ML-r2SCAN+rVV10 shifted to the HSE06 gap gives Br6 H16 Hg1 P4 (P4/mnc) a refractive index at 589 nm (across c) of 2.00.
ML-r2SCAN shifted to the HSE06 gap gives O8 Pb1 Si2 Zr1 (I-4m2) a refractive index at 589 nm (across c) of 2.05.
ML-r2SCAN shifted to the HSE06 gap predicts that Ir1 O6 Sr3 Zn1 (R-3c) has a refractive index at 589 nm (across c) of 1.54.
ML-r2SCAN+rVV10 shifted to the HSE06 gap gives Li1 Mg1 Rb1 S2 (I-4m2) a refractive index at 589 nm (across c) of 2.00.